ML-r2SCAN+U gives triclinic CaV2TeO7 in #2 (T = 300 K) a lattice thermal conductivity in 100 nm grains of 2.68 W/(m K).